# Predictions of a model fitted to DFT for real and hypothetical materials

1. NaSbO3/Y0.5Bi0.5ScO3 on AgNbO3(001): an ML model of a dielectric-dependent hybrid+SOC (remark: this method failed a lab check) electron barrier from the first layer into the second 2.6 eV
2. TiRh3 on α-Ga2O3(0001): ML-r²SCAN with HSE06 band edges (remark: this method failed a lab check) electron barrier 0.6 eV
3. interface of LaScO₃ with La₀.₅Y₀.₅Al₀.₂₅Sc₀.₇₅O₃, pseudomorphic on NaNbO₃(001): an ML model of a dielectric-dependent hybrid+SOC (remark: this method failed a lab check) hole barrier from the first layer into the second 0.0 eV
4. pyrochlore scandium pyrogermanate: ML-r²SCAN0 predicted band gap 6.9 eV